ML estimates for possibly hypothetical materials (not simulated directly):

ML-r²SCAN gives orthorhombic Pd1 Se2 Sn1 (1 0 1) [Pmn21, No. 31] an energy of hydrogen adsorption with the regularized-restored SCAN (r²SCAN) functional of 0.17 eV.
ML-r²SCAN+rVV10 predicts that orthorhombic Se1 Sn1 [Pnma, No. 62] (at 300 K) has a lattice thermal conductivity κ_pure of isotopically pure material of 1.92 W/m·K.
ML-r²SCAN+rVV10 gives tetragonal As2 K1 Rb1 Zn2 [I-42d, No. 122] a CBM effective mass of 0.104 m_e.
ML-r²SCAN+rVV10 predicts that rhombohedral Br6 Li2 Tc1 [R-3, No. 148] has a valence-band hole effective mass of 2.63 m_e.
ML-r²SCAN+rVV10 gives the MnGeSe3 homobilayer (remark: this method failed a lab check) a work of separation W_sep of 0.295 J/m2.
ML-r²SCAN predicts that amorphous SiO2/HfO2 with an oxide layer of 75% Pr and 25% Li (remark: a learned potential made the glass; this method failed a lab check; the HfO2 is largely crystalline) has a shift in threshold voltage of -0.718 V.
ML-r²SCAN+rVV10 and HSE06 predicts that monoclinic I1 Sc1 Se1 [P21/c, No. 14] has an optical dielectric constant of 6.03.
ML-r²SCAN+rVV10 with HSE06 band edges gives Fm-3m CsF(100) on R-3 CaPdF6(01-12) a VBO (CsF relative to CaPdF6) of 2.09 eV.
ML-HSE06 + spin-orbit coupling gives an In0.5Al0.1875Ga0.3125P/Al0.1875In0.8125As heterostructure (substrate: InP(001)) (remark: this method failed a lab check) a VBO (In0.5Al0.1875Ga0.3125P relative to In0.8125Al0.1875As) of -0.35 eV.
ML-r²SCAN+rVV10 gives monoclinic Cd1 Ga2 O4 (0 1 1) [P21, No. 4] a γ_surf of 1.30 J/m2.
ML-r²SCAN gives monoclinic B2 Ir1 Ni3 (1 1 0) [C2/m, No. 12] a γ_surf of 2.28 J/m2.
ML-r²SCAN+rVV10 gives cubic Mg3 Se4 Zn1 [P-43m, No. 215] (temperature: 300) an isotopically pure average lattice thermal conductivity at 300 K (r2SCAN, BTE) of 16.4 W/m·K.
ML-r²SCAN with HSE06 band edges predicts that Te vacancy in IrGaTe [P213] (remark: further charges may be stable) has an acceptor ionization energy (0/−1) of 0.56 eV.
ML-r²SCAN+rVV10 with HSE06 band edges predicts that an interstitial H atom in trigonal Br3 In1 K1 [P-3, No. 147] (remark: further charges may be stable) has a (+1/0) CTL above the VBM of 2.16 eV.
ML-r²SCAN with HSE06's shift predicts that glassy 88Ta2O5–9Nb2O5–3Al2O3 (mol%) (remark: a learned potential made the glass; this method failed a lab check) has an estimated Tauc gap of 4.56 eV.
ML-r²SCAN gives orthorhombic B2 Ir1 W2 (1 1 2) [Immm, No. 71] a γ_surf of 2.72 J/m2.
ML-PBEsol+U gives triclinic Bi4 La1 Mg2 O14 [P1, No. 1] a total (electronic + ionic) dielectric constant of 17.8.
ML-r²SCAN predicts that BiSc2TaO8 [P1] (at 300 K) has a lattice thermal conductivity κ_pure of isotopically pure material of 6.0 W/m·K.
ML-r²SCAN gives Ca9O2F14 [P-3] an E_form of -3.92 eV atom⁻¹.
ML-r²SCAN predicts that the interface between LaH2 and Si(111), with segregated Se has an interfacial energy of -0.59 J/m2.
ML-r²SCAN+rVV10 gives Pb(111) on Ta-terminated tungsten carbide-structured TaN(0001) (remark: this method failed a lab check) a W_sep of 2.88 J/m2.
ML-r²SCAN+rVV10 gives orthorhombic Ag4 Cr3 Ir2 O17 Si2 [Cmmm, No. 65] an E_form of -1.59 eV atom⁻¹.
ML-r²SCAN+rVV10 predicts that SrAl2InHgPt [Cmcm] has an elastic shear modulus of 33.5 GPa.
ML-r²SCAN gives tetragonal Al14 Co7 Mn9 Ni15 Sn1 [P4/mmm, No. 123] a K0 of 165 GPa.